Estimates, from a fitted model

Columns: ML-estimated volume per atom [Å³]; ML-estimated Debye temperature [kelvin]; ML-estimated melting point T_m [K]
CsEu₂V₃O₁₂, 15.64, 320, 1538
As₂K₂S₆Sr, 27.2, 210, 848
Gd₆TiGe₂, 26.8, 220, 1566
CsCoBr₄, 34.4, 110, 651
Ni₀.₉₅Mg₀.₀₅GeO₃ [R3̄c], 9.73, 630, 1844
SnPb2O6, 13.06, 360, 1451
K₂InGe₄HO₁₁, 14.21, 370, 1268
Pb₂Tl₂O₅, 16.84, 190, 1099
Ba₂K₂O₁₂W₃, 15.99, 260, 1301
Al₃AgO₅, 10.40, 580, 1839
MgH8C2Se2N2O4, 12.98, 260, 592
La₃N₂, 22.1, 250, 1880
SiH₈C₆Cs₀.₀₅N₀.₉₅O₂F₃, 10.44, 270, 394
Sr₀.₈Ca₀.₂WO₄, 13.97, 310, 1656
Sr₄B, 44.1, 150, 985
K₂Re₂WO₁₁, 15.47, 240, 917
NaMoH₃Se₅, 22.1, 160, 572
YbH₂ClSe₂, 18.56, 200, 827
MnNb11, 17.55, 280, 2221
K3SSi5, 26.7, 300, 1027
GaH₂C₂NClF₃, 13.30, 250, 494
CeCl₅Pd₃, 22.9, 190, 876
DyP₂Au [P4/nmm], 18.58, 270, 1417
CaLi₂GeF₈, 11.64, 400, 898